# Machine-learning estimates (not first-principles results)

Ti2CdC in P63/mmc, neutral Ti vacancy, Ti-rich; ML-DFT (r2SCAN); defect formation enthalpy ΔHf: 4.59 eV